Calculated results with some random noise added

| formula | space group | case | method | remark | result |
|---|---|---|---|---|---|
| CaF<sub>2</sub> | Fm-3m, no. 225 | vacant calcium site paired with a sodium-on-calcium substitution | approximate HSE06 | the host may rearrange around Na_Ca–v_Ca(0); the host may rearrange around v_Ca(0) | binding energy (positive if they attract) (between neutral defects) 1.23 eV |
| rhombohedral LaAlO<sub>3</sub> | R-3c, no. 167 | hydrogen interstitial paired with a nitrogen-on-oxygen substitution | approximate HSE06 | - | binding energy (positive if they attract) (N_O(+4) + H_i(+1) → N_O–H_i(+5)) -0.1 eV |
| 4H-SiC | - | oxygen-on-carbon substitution paired with a boron-on-silicon substitution | approximate HSE06 | - | binding energy (positive if they attract) (B_Si(-1) + O_C(+2) → B_Si–O_C(+1)) 2.81 eV |
| HfO2 | Pca21 | C on O's site next to interstitial H | approximate HSE06 | the host may rearrange around C_O–H_i(+7); C_O–H_i(+7) may not be converged; C_O–H_i(+5) may not be converged | transition level above valence band (+7/+5) 1.82 eV |
| wurtzite AlN | P63mc | C on N's site next to Y on Al's site | approximate HSE06 | C_N–Y_Al(+4) may not be converged; C_N(+5) may not be converged | binding energy (positive if they attract) (Fermi level at the valence band's top) 1.51 eV |
| quartz (SiO<sub>2</sub>) | P3<sub>2</sub>21, no. 154 | hafnium-on-silicon substitution paired with a carbon-on-oxygen substitution | approximate HSE06 | C_O–Hf_Si(+4) can rearrange into a lower defect; C_O–Hf_Si(+4) has rearranged away from the named sites; C_O–Hf_Si(+4) may not be converged; the host may rearrange around C_O–Hf_Si(+4) | binding energy (positive if they attract) (C_O(+2) + Hf_Si(0) + 2 h⁺ → C_O–Hf_Si(+4)) 2.38 eV |
| hexagonal BN | - | vacant boron site paired with a carbon-on-boron substitution | approximate HSE06 | v_B(-3) may not be converged; v_B can rearrange into a lower defect | binding energy (positive if they attract) (Fermi level at the conduction band's bottom) 1.19 eV |
| zinc-blende InP | F-43m | N on P's site next to Si on In's site | approximate HSE06 | - | binding energy (positive if they attract) (N_P(0) + Si_In(+1) → N_P–Si_In(+1)) -0.3 eV |